Machine-learning estimates, not calculations

At the surrogate r2SCAN level, V_{O}-mediated Te_{O} diffusion in zircon-type ZrSiO4 (+2 charge state) shows a migration barrier of 3.16 eV. At the estimated r2SCAN level, cobalt interstitial migration in ordered crystalline indium gallium zinc oxide (+1 charge state) shows a migration barrier of 0.53 eV. At the surrogate r2SCAN level, niobium interstitial migration in rutile stannic oxide (+5 charge state) shows a migration barrier of 1.13 eV. According to estimated r2SCAN, silicon interstitial migration in ordered ferroelectric hafnium zirconate (neutral) has a migration barrier of 1.25 eV. According to estimated r2SCAN, nickel interstitial migration in zinc blende ZnSe (+2 charge state) has a migration barrier of 0.53 eV. At the surrogate r2SCAN level, chromium interstitial migration in zinc blende boron monoarsenide (+2 charge state) shows a migration barrier of 2.03 eV. According to ML-estimated HSE06, antimony interstitial migration in bulk 2H-molybdenum(IV) sulfide (+3 charge state) has a migration barrier of 1.46 eV. At the estimated HSE06 level, W migration by the interstitial mechanism in Sc2O3 (space group Ia-3) (bixbyite, charge +3) shows a migration barrier of 2.37 eV. According to ML-predicted r2SCAN, V_{Ir}-mediated K_{Ir} diffusion in fcc iridium has a migration barrier of 2.68 eV. At the ML-r2SCAN level, V_{Hf}-mediated Mn_{Hf} diffusion in polar orthorhombic hafnium dioxide (-1 charge state) shows a migration barrier of 2.85 eV. According to ML-estimated r2SCAN, cobalt interstitial migration in ordered zinc blende SiGe (+1 charge state) has a migration barrier of 0.56 eV. According to ML-estimated r2SCAN, V_{C}-mediated In_{C} diffusion in 3C-carborundum (-2 charge state) has a migration barrier of 5.51 eV.